# ML estimates for possibly hypothetical materials (not simulated directly)

Calculations on GaCoAl6 (P4/mmm) with ML-DFT-r2SCAN yield an elastic constant (C66) of 53.0 GPa.
Calculations on BaCaMgAuF12 (P2_1/c) with ML-DFT-r2SCAN yield an elastic constant (C66) of 21.1 GPa.
With ML-r²SCAN+U, we obtain for Ni2Mn3Zr(PO4)6 (P1) an elastic constant (C66) of 45.8 GPa.
With ML-DFT-r2SCAN, we obtain for YNiAg (Imma) an elastic constant (C66) of 30.5 GPa.
Calculations on CdNi4Ti3 (P4/mmm) with ML-DFT-r2SCAN yield an elastic constant (C66) of 57.0 GPa.
Calculations on LaTb7O12 (I212121) with ML-DFT-r2SCAN yield an elastic constant (C66) of 66.1 GPa.
Calculations on In2ScAlS6 (C2/c) with ML-DFT-r2SCAN yield an elastic constant (C66) of 24.4 GPa.
With ML-DFT-r2SCAN, we obtain for Ge8Sb (I4/mmm) an elastic constant (C66) of 35.5 GPa.
With ML-DFT-r2SCAN, we obtain for TaNiAlPt (I-4m2) an elastic constant (C66) of 129.6 GPa.
With ML-DFT-r2SCAN, we obtain for Sr2ScO3Cl (P4/nmm) an elastic constant (C66) of 76.6 GPa.
Calculations on MgCrSe2O (C2/m) with ML-r²SCAN+rVV10 yield an elastic constant (C66) of 36.3 GPa.
With ML-DFT-r2SCAN, we obtain for ScGa6Al (P4/mmm) an elastic constant (C66) of 24.2 GPa.